Machine-learning estimates, not calculations

Q: What does ML-estimated r2SCAN+rVV10 give for the PrMg$_2$(111) [Fd-3m]/Sc$_3$InN(111) [Pm-3m] interface?
A: The work per unit area to separate the interface into two free surfaces is 2.28 J/m².

Task: estimate the ML-estimated r2SCAN+rVV10 result for Pm-3m ZrIr3(100) on P-4m2 HgCdTe2(001) [zincblende (100)] (remark: this method failed a lab check: work of separation).
Answer: work per unit area to separate the interface into two free surfaces 2.49 J/m²

Task: estimate the ML-estimated r2SCAN+rVV10 result for the TiRe(100) [Pm-3m]/TlCl(110) [Pm-3m] interface (remark: this method failed a lab check: work of separation).
Answer: work per unit area to separate the interface into two free surfaces 1.3 J/m²

Task: estimate the ML-estimated r2SCAN+rVV10 result for the LaMg(110) [Pm-3m]/NaCl(110) [Fm-3m] interface (remark: this method failed a lab check: work of separation).
Answer: work per unit area to separate the interface into two free surfaces 0.78 J/m²

Q: What does ML-estimated r2SCAN+rVV10 give for the KAlF$_4$(001) [P4/mbm]/OsSi(100) [P2$_1$3] interface?
A: The work per unit area to separate the interface into two free surfaces is 0.36 J/m².

Q: What does ML-estimated r2SCAN+rVV10 give for the Ni$_2$B(101) [I4/mcm]/Mo(100) [Im-3m] interface?
A: The work per unit area to separate the interface into two free surfaces is 5.25 J/m².

Task: estimate the ML-estimated r2SCAN+rVV10 result for the V$_3$B$_2$(100) [P4/mbm]/CsF(110) [Fm-3m] interface (remark: this method failed a lab check: work of separation).
Answer: work per unit area to separate the interface into two free surfaces 0.76 J/m²

Q: What does ML-estimated r2SCAN+rVV10 give for the Cr$_3$Si(110) [Pm-3n]/TaMoN(001) [P4/nmm] interface?
A: The work per unit area to separate the interface into two free surfaces is 3.28 J/m².

Task: estimate the ML-estimated r2SCAN+rVV10 result for Pnma Cr3C2(100) on I4/mcm W2B(101).
Answer: work per unit area to separate the interface into two free surfaces 5.71 J/m²

Q: What does ML-estimated r2SCAN+rVV10 give for the CdSe(11-20) [P6$_3$mc]/Ba$_4$As$_2$O(001) [I4/mmm] interface?
A: The work per unit area to separate the interface into two free surfaces is 0.93 J/m².

Q: What does ML-estimated r2SCAN+rVV10 give for P63/mmc Er(0001) on Fd-3m ZrMo2(110)?
A: The work per unit area to separate the interface into two free surfaces is 3.49 J/m².

Q: What does ML-estimated r2SCAN+rVV10 give for the TiIr$_3$(111) [Pm-3m]/Lu(0001) [P6$_3$/mmc] interface?
A: The work per unit area to separate the interface into two free surfaces is 4.57 J/m².

Q: What does ML-estimated r2SCAN+rVV10 give for the MoO$_3$(100) [Pnma]/SiGe(110) [F-43m] interface?
A: The work per unit area to separate the interface into two free surfaces is 1.38 J/m².

Q: What does ML-estimated r2SCAN+rVV10 give for P63/mmc V2AlC(0001) on F-43m GaSb(100) (remark: this method failed a lab check: work of separation)?
A: The work per unit area to separate the interface into two free surfaces is 2.97 J/m².

Task: estimate the ML-estimated r2SCAN+rVV10 result for the MoS$_2$(0001) [R3m]/Sb$_2$Te$_3$(0001) [R-3m] interface.
Answer: work per unit area to separate the interface into two free surfaces 0.27 J/m²

Q: What does ML-estimated r2SCAN+rVV10 give for the SiO$_2$(001) [P4$_1$2$_1$2]/CaPdF$_6$(10-11) [R-3] interface?
A: The work per unit area to separate the interface into two free surfaces is 1.45 J/m².

Q: What does ML-estimated r2SCAN+rVV10 give for P63/mmc InSe(0001) on Pnma Sr3GeO(100)?
A: The work per unit area to separate the interface into two free surfaces is 0.78 J/m².

Q: What does ML-estimated r2SCAN+rVV10 give for the Fe(110) [Im-3m]/MoSi$_2$(110) [I4/mmm] interface?
A: The work per unit area to separate the interface into two free surfaces is 4.48 J/m².

Task: estimate the ML-estimated r2SCAN+rVV10 result for the PaIr$_3$(100) [Pm-3m]/Al$_2$O$_3$(100) [C2/m] interface (remark: this method failed a lab check: work of separation).
Answer: work per unit area to separate the interface into two free surfaces 0.97 J/m²

Q: What does ML-estimated r2SCAN+rVV10 give for I4/mcm Ta2Ni(110) on I-42d AgInS2(110) (remark: this method failed a lab check: work of separation)?
A: The work per unit area to separate the interface into two free surfaces is 3.03 J/m².

Q: What does ML-estimated r2SCAN+rVV10 give for the Ta$_2$C(10-10) [P-3m1]/K$_2$S$_3$(110) [Cmc2$_1$] interface (remark: this method failed a lab check: work of separation)?
A: The work per unit area to separate the interface into two free surfaces is 2.35 J/m².

Q: What does ML-estimated r2SCAN+rVV10 give for the Ag(110) [Fm-3m]/GaP(110) [F-43m] interface (remark: this method failed a lab check: work of separation)?
A: The work per unit area to separate the interface into two free surfaces is 1.23 J/m².

Q: What does ML-estimated r2SCAN+rVV10 give for the Ti$_6$Ge$_5$(010) [Ibam]/Au(111) [Fm-3m] interface?
A: The work per unit area to separate the interface into two free surfaces is 2.79 J/m².

Task: estimate the ML-estimated r2SCAN+rVV10 result for P-1 Te3SeO8(001) on P-31m Li2ZrF6(10-11).
Answer: work per unit area to separate the interface into two free surfaces 0.41 J/m²